According to ML-r2SCAN with HSE06 band edges, Ga on Ti's site in PbTiO3 (I4/m) (in the growth that favours it most) (remark: further charges may be stable) has a formation energy with Fermi level in mid gap of 0.25 eV.

According to ML-r2SCAN+rVV10 with HSE06 band edges, interstitial Se in Tl2BaSe2 (R-3m) (in the growth that favours it most) (remark: further charges may be stable) has a formation energy with Fermi level in mid gap of 0.97 eV.